Machine-learning estimates, not calculations

According to ML-predicted HSE06, Ba on Hf's site next to a vacancy of Hf in monoclinic HfO2 in P21/c has a binding energy (positive if they attract) (Ba_Hf(0) + v_Hf(0) → Ba_Hf–v_Hf(0)) of 2.66 eV.